{"compound": "Na₃Ga₂P₂ (001) surface", "space_group": "Immm, #71", "method": "ML-DFT-LDA", "surface energy [J/m2]": 0.31}